Values estimated by a neural network for known or invented materials:

When Ge20Si54Te26 glass (at.%) is calculated with ML-r2SCAN+rVV10 (remark: a learned potential made the glass), the elastic modulus (E) is 59 GPa.

We ran ML-r2SCAN on non-crystalline Fe66Hf24Zr10 (at.%) (remark: a learned potential made the glass; the modulus is about 15% above a fully relaxed glass's) and found that its elastic modulus (E) is 113 GPa.

We ran ML-r2SCAN+rVV10 on Ga17Te70Se13 glass (at.%) (remark: a learned potential made the glass) and found that its elastic modulus (E) is 21 GPa.

We ran ML-r2SCAN+rVV10 on Si15Te42S43 glass (at.%) (remark: a learned potential made the glass) and found that its elastic modulus (E) is 16 GPa.

When (In2O3)0.379(SnO2)0.469(ZrO2)0.152 glass is calculated with ML-r2SCAN+rVV10 (remark: a learned potential made the glass), the elastic modulus (E) is 117 GPa.

When (B2O3)0.64(SiO2)0.246(Ta2O5)0.114 glass is calculated with ML-r2SCAN+rVV10 (remark: a learned potential made the glass), the elastic modulus (E) is 40 GPa.

We ran ML-r2SCAN+rVV10 on SnO2–ZnO–In2O3 glass (45 mol% SnO2, 36.7 mol% ZnO, 18.3 mol% In2O3) (remark: a learned potential made the glass) and found that its elastic modulus (E) is 113 GPa.

When amorphous Ba46Mg39Na15 oxide is calculated with ML-r2SCAN+rVV10 (remark: a learned potential made the glass), the elastic modulus (E) is 53 GPa.

When (SiO2)0.54(Al2O3)0.227(MgO)0.233 glass is calculated with ML-r2SCAN+rVV10 (remark: a learned potential made the glass), the elastic modulus (E) is 98 GPa.

We ran ML-r2SCAN+rVV10 on non-crystalline Zr73W27 (at.%, ρ = 2.253 g/cm³) (remark: a learned potential made the glass) and found that its elastic modulus (E) is 86 GPa.

When Si65H35 glass (ρ = 1.337 g/cm³) is calculated with ML-r2SCAN+rVV10 (remark: a learned potential made the glass), the elastic modulus (E) is 32 GPa.

We ran ML-r2SCAN+rVV10 on amorphous Sn82B10Al8 oxynitride with 46% N (remark: a learned potential made the glass) and found that its elastic modulus (E) is 106 GPa.

We ran ML-r2SCAN on amorphous Co47B37Si16 (remark: a learned potential made the glass; the modulus is about 15% above a fully relaxed glass's) and found that its elastic modulus (E) is 214 GPa.

When (SiO2)0.596(Al2O3)0.124(Na2O)0.118(ZrO2)0.161 glass is calculated with ML-r2SCAN+rVV10 (remark: a learned potential made the glass), the elastic modulus (E) is 71 GPa.

When In21Ge13Te57Se9 glass (at.%) is calculated with ML-r2SCAN+rVV10 (remark: a learned potential made the glass), the elastic modulus (E) is 24 GPa.

When Ti0.68Sc0.32O0.94N0.6 glass is calculated with ML-r2SCAN+rVV10 (remark: a learned potential made the glass), the elastic modulus (E) is 153 GPa.

When Ge45Si24Te31 glass (at.%) is calculated with ML-r2SCAN+rVV10 (remark: a learned potential made the glass), the elastic modulus (E) is 49 GPa.

We ran ML-r2SCAN+rVV10 on amorphous Sn37In12Se51 (remark: a learned potential made the glass) and found that its elastic modulus (E) is 29 GPa.

We ran ML-r2SCAN+rVV10 on (HfO2)0.802(Al2O3)0.126(Ta2O5)0.072 glass (remark: a learned potential made the glass) and found that its elastic modulus (E) is 146 GPa.

We ran ML-r2SCAN+rVV10 on (Al2O3)0.358(HfO2)0.507(Bi2O3)0.134 glass (remark: a learned potential made the glass) and found that its elastic modulus (E) is 122 GPa.

We ran ML-r2SCAN+rVV10 on (Ta2O5)0.351(PbO)0.392(HfO2)0.257 glass (remark: a learned potential made the glass) and found that its elastic modulus (E) is 69 GPa.

We ran ML-r2SCAN on non-crystalline Fe42Co32P26 (at.%) (remark: a learned potential made the glass; the modulus is about 15% above a fully relaxed glass's) and found that its elastic modulus (E) is 162 GPa.

When (TiO2)0.667(Al2O3)0.193(Nb2O5)0.14 glass is calculated with ML-r2SCAN+rVV10 (remark: a learned potential made the glass), the elastic modulus (E) is 120 GPa.

We ran ML-r2SCAN+rVV10 on (Nb2O5)0.36(PbO)0.338(La2O3)0.11(SiO2)0.191 glass (remark: a learned potential made the glass) and found that its elastic modulus (E) is 57 GPa.

We ran ML-r2SCAN+rVV10 on Si0.67Al0.33O1.29N0.36 glass (remark: a learned potential made the glass) and found that its elastic modulus (E) is 122 GPa.

When Ga10Se54S36 glass (at.%) is calculated with ML-r2SCAN+rVV10 (remark: a learned potential made the glass), the elastic modulus (E) is 14 GPa.

We ran ML-r2SCAN+rVV10 on Ta0.96Mg0.04O1.87N0.38 glass (remark: a learned potential made the glass) and found that its elastic modulus (E) is 112 GPa.

When (WO3)0.75(ZnO)0.14(ZrO2)0.11 glass is calculated with ML-r2SCAN+rVV10 (remark: a learned potential made the glass), the elastic modulus (E) is 42 GPa.

When C54H34Si12 glass (ρ = 1.553 g/cm³) is calculated with ML-r2SCAN+rVV10 (remark: a learned potential made the glass), the elastic modulus (E) is 59 GPa.

We ran ML-r2SCAN+rVV10 on amorphous Al52As39Hf9 oxynitride with 50% N (remark: a learned potential made the glass) and found that its elastic modulus (E) is 148 GPa.

We ran ML-r2SCAN on non-crystalline Mg59Hf12B29 (at.%) (remark: a learned potential made the glass; the modulus is about 15% above a fully relaxed glass's) and found that its elastic modulus (E) is 63 GPa.

We ran ML-r2SCAN+rVV10 on amorphous B67Al22Sc11 oxynitride with 51% N (remark: a learned potential made the glass) and found that its elastic modulus (E) is 111 GPa.